Surrogate-model predictions

We ran ML-predicted r2SCAN+rVV10 on CaSO4(100) with an Ag3Sn(100) overlayer (remark: this method failed a lab check: work of separation) and found that its interfacial work of separation is 0.39 J m-2.

When NiSi(011) with a Be(0001) overlayer is calculated with ML-predicted r2SCAN+rVV10, the interfacial work of separation is 2.6 J m-2.